# ML estimates for possibly hypothetical materials (not calculations)

* C6H8N4S (22-1) [C2/c]: ML-r²SCAN+rVV10 γ_surf 0.16 J m⁻²